formula	method	rigid work of separation [J/m²]
monolayer arsenene on Pb(100)	ML-r2SCAN+rVV10	0.35
zirconium nitride chloride monolayer/Ti3C2Cl2	ML-r2SCAN+rVV10	0.23
zirconium nitride chloride monolayer/tungsten(110)	ML-r2SCAN+rVV10	0.42
bismuth selenide monolayer/gold(111)	ML-r2SCAN+rVV10	0.64
monolayer phosphorene on Pd(111)	ML-r2SCAN+rVV10	2.81
zirconium diselenide monolayer/PdBi2	ML-r2SCAN+rVV10	0.46
monolayer GaTe on Ca2N	ML-r2SCAN+rVV10	1.48
WSi2N4 monolayer/Td-WTe2	ML-r2SCAN+rVV10	0.27
α-In2Se3 monolayer (octahedral indium down)/niobium diselenide	ML-r2SCAN+rVV10	0.24
germanium selenide monolayer/copper(100)	ML-r2SCAN+rVV10	1.34
lead iodide monolayer/tantalum carbide (100)	ML-r2SCAN+rVV10	0.36
monolayer TiS3 on Co(0001)	ML-r2SCAN+rVV10	2.47